Formula, Space group, Theory, ⟨ε2^inter⟩ (800–2500 nm)
BiCa2Ga4, Immm, ML-r2SCAN, 17